Estimates from a network trained on simulations

Task: estimate the ML-r2SCAN meta-GGA result for Hf2Zn [I4/mmm].
Answer: bulk resistivity at room temperature 31.2 micro-ohm cm

Task: estimate the ML-r2SCAN meta-GGA result for Ga2Te [P-3m1].
Answer: bulk resistivity at room temperature 25.6 micro-ohm cm

Task: estimate the ML-r2SCAN meta-GGA result for Cu3PtZn4 [I4/mmm].
Answer: bulk resistivity at room temperature 5.8 micro-ohm cm

Task: estimate the ML-DFT (PBEsol) result for Sr2ZnRuPtS [P3m1].
Answer: bulk resistivity at room temperature 27.7 micro-ohm cm